Estimates, from a fitted model

# ML-estimated index of refraction; ML-estimated volume per atom [Å³]
NiCaSm$_2$O$_6$, 2.38 12.3
K$_6$S$_2$O$_8$ClF, 1.47 18.2
Cd$_2$Na$_4$S$_4$O$_{15}$, 1.57 12.6
Hf3In2Ge5O19, 1.95 11.4
In$_3$CaKO$_6$, 1.94 13.7
Rb2Ca8Si4Se3O26, 1.66 13.7
P212121 KFeSi2O6, 1.68 13.6
Sr$_3$Ga$_2$O$_{12}$H$_{12}$, 1.63 9.8
SmAlSe$_3$, 2.74 25
Na$_2$TeH$_4$O$_6$, 1.57 10.5
ReH$_4$NS$_4$, 2.22 16.2
NiO$_3$Si, 1.80 10.1
Fe$_5$CeIO$_{11}$, 2.36 12.4
Sb$_{1.4}$Hf$_{0.5}$N$_{0.5}$O$_{0.6}$, 3.60 20
KAsSO$_6$, 1.60 13.4
Al$_{0.08}$In$_{0.92}$N, 2.68 15.0